Note: every value here is a machine-learned estimate of the named method's result; none was calculated or measured. Some random noise has been added.

According to ML-estimated DFT (r2SCAN), the segregation energy for the Mg/Si(111) interface with substitutional sulfur (remark: an idealized interface) equals -1.81 eV.
The ML-estimated DFT (r2SCAN) segregation energy (final minus initial energy as the dopant leaves the semiconductor interior for the best interface site) for one magnesium atom in place of a host Si atom sitting between the CoSi film and the SiGe(110) surface (remark: an idealized interface) is about -1.9 eV.
We consider an interface between Rh and Si(111) containing one silver atom in an interstitial position (remark: an idealized interface), for which the ML-estimated DFT (r2SCAN) dopant segregation energy (positive if the dopant prefers the semiconductor interior to every interface site) is about -2.4 eV.
ML-estimated DFT (r2SCAN) | substitutional tellurium on the Ge site at the buried interface of TaGe2-covered Ge(111) (remark: an idealized interface) | segregation energy (negative when the best interface site is more stable than a site inside the semiconductor) | about -2.8 eV
Note on carbon occupying one Ge site at the interface that Ge(111) forms with Yb (remark: an idealized interface): minimum segregation energy (interface minus semiconductor interior, at the most favourable site) with ML-estimated DFT (r2SCAN) is -1.1 eV.
Q: What is the ML-estimated DFT (r2SCAN) segregation energy for the C_i defect located at the Si(100)/a-Zr0.9Al0.1O1.95 boundary (remark: an idealized interface; a learned potential made the glass)? A: about -1.5 eV.
For reference, the ML-estimated DFT (r2SCAN) segregation energy for a substitutional nitrogen atom located at the Si(111)/YSb boundary (remark: an idealized interface) is -2.7 eV.
Estimated best-site segregation energy for nickel at an interstitial site at the buried interface of MgPd-covered Si(111) (remark: an idealized interface) (ML-estimated DFT (r2SCAN)): -1.2 eV.
In the ML-estimated DFT (r2SCAN) description of indium on the Si sublattice located at the Si(110)/GdSi boundary (remark: an idealized interface), the interfacial segregation energy is -1.5 eV.
